We used a machine-learned model to estimate what the named method would give for every value below; these are not calculations or measurements. Some random noise has been added.

Within ML-estimated HSE06 hybrid DFT, the trap binding energy (last interstitial only, all species neutral, positive if trapped) for the complex formed when an extra Ni atom between lattice sites joins the vacancy-centred GaV cluster in silicon comes to 3.2 eV.
Estimated pairing energy (neutral defects, positive = bound) for the W_i–Sn_Ge pair in Ge (ML-estimated HSE06 hybrid DFT): about 0.03 eV.
[ML-estimated HSE06 hybrid DFT] The E_bind (energy cost of separating the pair) for neutral defects for the W interstitial neighboring substitutional Ta (W_i–Ta_Si) in diamond cubic Si (Fd-3m, #227) is 1.6 eV.
The short answer is that the ML-estimated HSE06 hybrid DFT association energy (positive if bound) for neutral defects for the Nb_Si–Sn_Ge center in zinc-blende SiGe (alloy in an ordered configuration) is 0.2 eV.
Evaluating the neutral-interstitial binding energy for an interstitial N atom bound to the vacancy-centred AlV cluster in α-germanium with ML-estimated HSE06 hybrid DFT gives 3.6 eV.
Within ML-estimated HSE06 hybrid DFT, the trap binding energy (last interstitial only, all species neutral, positive if trapped) for a dopant-vacancy complex of composition Te4V in diamond cubic Si (Fd-3m) with the F_i defect attached comes to about 1.2 eV.
In ML-estimated HSE06 hybrid DFT, the binding energy (positive if they attract) (between neutral defects) associated with Au_i–Cu_Si in zinc blende SiGe (long-range-ordered alloy) is 1.0 eV.
At the ML-estimated HSE06 hybrid DFT level, the complex binding energy for neutral pair from neutral constituents (positive if bound) for Fe on Si's site next to Ti on Si's site in diamond cubic Si (Fd-3m) is about 1.19 eV.
Question: For the $\mathrm{Ru_{Si}}$–$\mathrm{Ru_{Si}}$ center in zinc-blende Si$_{0.5}$Ge$_{0.5}$ (chemically ordered alloy), what is the binding energy (neutral pair from neutral constituents, positive if bound) in ML-estimated HSE06 hybrid DFT? Answer: about 0.63 eV.
What does ML-estimated HSE06 hybrid DFT give for the pair binding energy (neutral pair from neutral constituents, energy cost of separating the pair) of Co on Si's site next to In on Ge's site in zinc-blende SiGe (F-43m, an ordered alloy)? about 0.42 eV.
With the ML-estimated HSE06 hybrid DFT functional, the pair binding energy (positive means attraction) for neutral defects for the C_Si–Na_Si center in zinc-blende Si0.5Ge0.5 (ordered arrangement of the alloy atoms) works out to about 0.4 eV.
System: a cluster of one Ge and three Zn substituted next to a vacancy in Si-I; functional: ML-estimated HSE06 hybrid DFT; vacancy-dopant cluster binding energy (amount by which the neutral cluster lies below all its isolated neutral parts): 5.9 eV.
In this work, the binding energy E$_b$ (positive if bound) for neutral defects for the Cr-Cr pair (Cr$_\text{Si}$–Cr$_\text{Si}$) in diamond cubic silicon (Fd$\bar{3}$m) at the ML-estimated HSE06 hybrid DFT level is 2.0 eV.
What does ML-estimated HSE06 hybrid DFT give for the binding energy for neutral defects (energy cost of separating the pair) of the (Sn_Si–Co_i) defect complex in zinc-blende SiGe (ordered alloy structure)? 0.5 eV.
According to ML-estimated HSE06 hybrid DFT, the binding energy (energy cost of separating the pair) for neutral pair from neutral constituents for Be at a substitutional site adjacent to a Mn interstitial defect (Be_Ge–Mnᵢ) in α-Ge equals 1.9 eV.
Estimated binding energy (positive if they attract) (between neutral defects) for W on Ge's site next to interstitial Ag in zinc-blende SiGe (F-43m, an ordered alloy) (ML-estimated HSE06 hybrid DFT): 1.58 eV.
